Learned estimates of DFT results (not first-principles results)

We ran ML-r2SCAN on Ni8Ge2B3 (Cm) and found that its plasma energy is 3.04 eV. We ran ML-r2SCAN on Re4MoW3N7 (P-6m2) and found that its plasma energy is 4.08 eV. We ran ML-r2SCAN on Au3OF5 (P1) and found that its plasma energy is 0.79 eV. When YAlGa2 (P4/mmm) is calculated with ML-r2SCAN, the plasma energy is 6.61 eV. We ran ML-r²SCAN+rVV10 on LuScSbAs (R3m) and found that its plasma energy is 2.61 eV. We ran ML-r2SCAN on Ta3Nb3Si2C4 (P42/mmc) and found that its plasma energy is 4.41 eV. We ran ML-r2SCAN on Fe8IrIn2 (Immm) and found that its plasma energy is 4.30 eV. We ran ML-r²SCAN, from the Fermi surface on iron digermanide (FeGe2) (Fm-3m) and found that its direction-averaged plasma frequency is 4.26 eV. When PrGa2Al4 (P4mm) is calculated with ML-r2SCAN, the plasma energy is 4.95 eV. When Nb3Co2As2Ir3Au5 (Amm2) is calculated with ML-r2SCAN, the plasma energy is 2.35 eV. When V14S5 (Pnma) is calculated with ML-r2SCAN, the plasma energy is 1.50 eV. We ran ML-r2SCAN on YBa6Hf (Cmmm) and found that its plasma energy is 1.53 eV. We ran ML-r2SCAN on Zr36Co3Sn8Rh (P3m1) and found that its plasma energy is 1.72 eV. We ran ML-r2SCAN on Lu3Mo (Pnma) and found that its plasma energy is 1.98 eV. We ran ML-r2SCAN on MnCoTe3Ir2 (Pbcn) and found that its plasma energy is 2.04 eV. When Zn2Ni4InGe3 (P-4m2) is calculated with ML-r2SCAN, the plasma energy is 5.28 eV.